# ML estimates for possibly hypothetical materials (not simulated directly)

Calculations on amorphous Si53Y47 oxynitride with 40% N with ML-hybrid DFT (HSE06) (remark: a learned potential made the glass) yield an estimated gap with tail states of 4.26 eV.
With ML-DFT (r2SCAN), we obtain for amorphous Sc2O3-SiO2 (molar ratio 42.9:57.1) (remark: a learned potential made the glass) an estimated gap with tail states of 4.27 eV.
Calculations on amorphous As9Si8Se83 with ML-r2SCAN+D3 (remark: a learned potential made the glass) yield an estimated E_gap (excl. tail states) of 1.72 eV.
Calculations on amorphous Si0.74Ta0.18Al0.08O1.52N0.36 with ML-DFT (r2SCAN) (remark: a learned potential made the glass) yield an estimated gap with tail states of 2.73 eV.
Calculations on amorphous Si0.57Al0.38Ta0.05O1.12N0.48 with ML-hybrid DFT (HSE06) (remark: a learned potential made the glass) yield an estimated gap with tail states of 4.26 eV.
Calculations on amorphous Y0.43Te0.4Al0.17O1.13N0.38 with ML-hybrid DFT (HSE06) (remark: a learned potential made the glass) yield an estimated gap with tail states of 3.22 eV.
With ML-hybrid DFT (HSE06), we obtain for amorphous Ge40Te36Ga16Se8 (remark: a learned potential made the glass) an estimated E_gap (excl. tail states) of 1.48 eV.
With ML-hybrid DFT (HSE06), we obtain for amorphous Al2O3-Y2O3-GeO2 (molar ratio 39.8:29.7:30.5) (remark: a learned potential made the glass) an estimated gap with tail states of 5.10 eV.